compound; space group; system; method; remark; result
dititanium carbide (0001) surface; No. 166; -; ML-RPBE; -; H adsorption energy (RPBE) -1.23 eV
WGeSe3 (0001) surface; No. 148; -; ML-r2SCAN+rVV10; -; surface energy γ 0.16 J/m^2
crystalline Ag3Nb on an a-Al2O3 substrate; -; -; ML-r2SCAN meta-GGA; a learned potential made the glass; rigid work of separation 1.40 J/m^2
Zr3Sb on amorphous HfO2; -; -; ML-r2SCAN meta-GGA; a learned potential made the glass; rigid work of separation 2.48 J/m^2
CaSc3Ga2; Immm; -; ML-r2SCAN meta-GGA; -; G 38.5 GPa
CdRbCsH4; No. 63; -; ML-r2SCAN meta-GGA; -; average electron effective mass 0.58 m₀
Ir6Ni4In23Zr3Y3; No. 71; -; ML-r2SCAN meta-GGA; -; G 51 GPa
GaNb3; No. 194; -; ML-GGA-PBEsol; -; estimated E_gap 0.00 eV
Cr2RaO6; No. 63; Cr and Ra on each other's sites, charge: 0; ML-r2SCAN+U; -; ΔE for site exchange of a nearby atom pair 5.50 eV
Bi4Si3O12(100) with a TaC(100) overlayer; -; -; ML-r2SCAN+rVV10; this method failed a lab check; work of separation 1.09 J/m^2
a-Ge30S25Se45; -; -; ML-r2SCAN with HSE06's shift; "a learned potential made the glass; this method failed a lab check"; estimated optical band gap (Tauc) 1.83 eV
Zn4Li10O9; No. 137; -; ML-r2SCAN meta-GGA; -; average electron effective mass 0.47 m₀